Estimates for ideal, clean interfaces

ML-estimated r²SCAN+rVV10 run on cubic SrTiO3(110) deposited on orthorhombic Sb2S3(100) finished: interface separation energy = 0.54 J m⁻²
ML-estimated r²SCAN+rVV10 run on tetragonal Ta5Si3(110) deposited on trigonal GeO2(01-11) (remark: this method failed a lab check: work of separation) finished: interface separation energy = 3.7 J m⁻²
ML-estimated r²SCAN+rVV10 run on tetragonal PdHg(101) deposited on hexagonal Sr(0001) finished: interface separation energy = 1.9 J m⁻²
ML-estimated r²SCAN+rVV10 run on Si-terminated W5Si3-type W5Si3(110)–Rh(001) interface (remark: this method has passed no lab check, and failed one on pairs that react) finished: work of interfacial separation per unit area = 4.9 J m⁻²